Y2MnCuS4 in P21, (1 0 -2) surface by ML-DFT (r2SCAN) → ionization potential 4.82 eV